Values estimated by a neural network for known or invented materials.

1. monoclinic CsSe3Te (#14), Cl dopant on a Se site, under the most favorable growth conditions for the defect: ML-r2SCAN+rVV10 with HSE06 band edges (remark: further charges may be stable) defect formation energy at mid-gap 0.86 eV
2. monoclinic BrErMoO4 (#12), Br-site vacancy, under the most favorable growth conditions for the defect: ML-r2SCAN with HSE06 band edges (remark: further charges may be stable) defect formation energy at mid-gap 0.18 eV
3. monoclinic Ba2Ca2O12Ta2Te (#4), Sn dopant on a Ba site, under the most favorable growth conditions for the defect: ML-r2SCAN with HSE06 band edges (remark: further charges may be stable) defect formation energy at mid-gap 1.72 eV
4. cubic Ir2S4Zn (#227), H interstitial: an ML model of the study of a defect (r2SCAN, against HSE06's band edges) (remark: further charges may be stable) defect formation energy for a midgap Fermi level, minimized over the allowed atomic chemical potentials 2.10 eV
5. MgZn2CdTe4 (I-42m), Zn vacancy, in the growth that favours it most: ML-r2SCAN+rVV10 with HSE06 band edges (remark: further charges may be stable) defect formation energy at mid-gap 0.84 eV
6. RaCu2SnS4 (P3121), S vacancy, in the growth that favours it most: ML-r2SCAN with HSE06 band edges (remark: further charges may be stable) defect formation energy at mid-gap 0.91 eV
7. monoclinic Lu2O4Zn (#12), P dopant on an O site, under the most favorable growth conditions for the defect: ML-r2SCAN with HSE06 band edges (remark: further charges may be stable) defect formation energy at mid-gap 4.41 eV
8. hexagonal N2SeZr2 (#194), Ga dopant on a Zr site, under the most favorable growth conditions for the defect: ML-r2SCAN with HSE06 band edges (remark: further charges may be stable) defect formation energy at mid-gap 2.43 eV
9. monoclinic As4Ba3CuLa (#8), Cu self-interstitial, under the most favorable growth conditions for the defect: ML-r2SCAN with HSE06 band edges (remark: further charges may be stable) defect formation energy at mid-gap 0.68 eV
10. hexagonal AgGeS7Y3 (#173), S-site vacancy, under the most favorable growth conditions for the defect: ML-r2SCAN with HSE06 band edges (remark: further charges may be stable) defect formation energy at mid-gap 1.23 eV
11. K2TcO3F3 (P3m1), interstitial H: an ML model of the study of a defect (r2SCAN+rVV10, against HSE06's band edges) (remark: further charges may be stable) defect formation energy for a midgap Fermi level, minimized over the allowed atomic chemical potentials 0.02 eV
12. InP (F-43m), Mg on In's site: an ML model of the study of a defect (r2SCAN, against HSE06's band edges, with one trapped carrier's self-interaction removed) (remark: further charges may be stable) defect formation energy for a midgap Fermi level, minimized over the allowed atomic chemical potentials 0.46 eV
13. triclinic CHfO4 (#2), Cu dopant on a C site: an ML model of the study of a defect (r2SCAN, against HSE06's band edges) (remark: further charges may be stable) defect formation energy for a midgap Fermi level, minimized over the allowed atomic chemical potentials 2.21 eV
14. monoclinic P6Sb4Se18 (#14), Bi dopant on a Se site, under the most favorable growth conditions for the defect: ML-r2SCAN+rVV10 with HSE06 band edges (remark: further charges may be stable) defect formation energy at mid-gap 1.38 eV
15. orthorhombic BaFO5SeV (#61), I dopant on an O site, under the most favorable growth conditions for the defect: ML-r2SCAN with HSE06 band edges (remark: further charges may be stable) defect formation energy at mid-gap 2.51 eV
16. tetragonal ZnSnP2 (zinc tin phosphide) (#122), P-on-Sn antisite, under the most favorable growth conditions for the defect: ML-r2SCAN+rVV10 with HSE06 band edges (remark: further charges may be stable) defect formation energy at mid-gap 1.15 eV
17. monoclinic O2TeZn3 (#9), Sn dopant on a Zn site, under the most favorable growth conditions for the defect: ML-r2SCAN with HSE06 band edges (remark: further charges may be stable) defect formation energy at mid-gap 1.07 eV
18. rhombohedral Ba4Na2O5 (#166), Na-site vacancy, under the most favorable growth conditions for the defect: ML-r2SCAN with HSE06 band edges (remark: further charges may be stable) defect formation energy at mid-gap -0.19 eV
19. Cs4Dy3BiS8 (R-3m), S on Dy's site, in the growth that favours it most: ML-r2SCAN+rVV10 with HSE06 band edges (remark: further charges may be stable) defect formation energy at mid-gap 2.02 eV
20. chalcopyrite CdSb2Si, Si self-interstitial, under the most favorable growth conditions for the defect: ML-r2SCAN with HSE06 band edges (remark: further charges may be stable) defect formation energy at mid-gap 2.69 eV
21. monoclinic Gd7InMo12O48 (#8), O self-interstitial, under the most favorable growth conditions for the defect: ML-r2SCAN with HSE06 band edges (remark: further charges may be stable) defect formation energy at mid-gap 2.36 eV
22. tetragonal MgGeP2 (magnesium germanium phosphide) (#122), Mg-on-Ge antisite, under the most favorable growth conditions for the defect: ML-r2SCAN with HSE06 band edges (remark: further charges may be stable) defect formation energy at mid-gap 1.76 eV
23. SrGa2O4 (Pna21), interstitial H, in the growth that favours it most: ML-r2SCAN with HSE06 band edges (remark: further charges may be stable) defect formation energy at mid-gap 0.15 eV
24. hexagonal Al5C3N (#194), La dopant on a C site, under the most favorable growth conditions for the defect: ML-r2SCAN with HSE06 band edges (remark: further charges may be stable) defect formation energy at mid-gap 5.84 eV
25. orthorhombic AsCu2P3Zn2 (#17), Li interstitial, under the most favorable growth conditions for the defect: ML-r2SCAN with HSE06 band edges (remark: further charges may be stable) defect formation energy at mid-gap 1.25 eV
26. monoclinic F2NaNbO2 (#4), Na-site vacancy, under the most favorable growth conditions for the defect: ML-r2SCAN with HSE06 band edges (remark: further charges may be stable) defect formation energy at mid-gap 1.19 eV
27. InGaP2 (I-42d), Si on Ga's site, in the growth that favours it most: ML-r2SCAN with HSE06 band edges (remark: further charges may be stable) defect formation energy at mid-gap 0.09 eV
28. orthorhombic Cl2DyLuO2 (#62), Dy self-interstitial, under the most favorable growth conditions for the defect: ML-r2SCAN with HSE06 band edges (remark: further charges may be stable) defect formation energy at mid-gap 2.51 eV
29. cubic PdSbSc (#216), C dopant on a Sb site, under the most favorable growth conditions for the defect: ML-r2SCAN with HSE06 band edges (remark: further charges may be stable) defect formation energy at mid-gap 4.15 eV
30. hexagonal GaAs (gallium arsenide) (#186), Zn dopant on a Ga site: an ML model of the study of a defect (r2SCAN, against HSE06's band edges) (remark: further charges may be stable) defect formation energy for a midgap Fermi level, minimized over the allowed atomic chemical potentials -0.26 eV
31. hexagonal BaAl(BO3)F2 (BABF) (#176), Be dopant on a B site, under the most favorable growth conditions for the defect: ML-r2SCAN with HSE06 band edges (remark: further charges may be stable) defect formation energy at mid-gap 0.58 eV
32. SiS2 (I-42d), Fe on Si's site: an ML model of the study of a defect (r2SCAN, against HSE06's band edges) (remark: further charges may be stable) defect formation energy for a midgap Fermi level, minimized over the allowed atomic chemical potentials 0.71 eV